Estimates, from a fitted model

ML-estimated band gap [eV]:
NaInTe2O8, 3.26
P2H12ZnC6O8S3 (P2_1, #4), 4.26
WS1.98Se0.02, 2.06
SmAlSe3, 2.06
Cs6Mg3Mn2Ge3S16, 2.85
BaSm1.9Pr0.1S4, 2.68
RbYbSe3Pb, 1.28
GeAuSe4 (P2/m, #10), 1.29
Cs2Ba3As3.96P0.04O14, 4.75
RbErCdSe3, 2.50
CaBiBrTe2, 0.71
CdHg4Zr6S6Br4Sb6, 1.04
Rb0.4K0.6CaAs, 1.42
Cs3Bi0.09As1.91Br9, 2.51
Er0.8Tb0.2Br3, 4.87
Cs2SrSn3O8, 3.56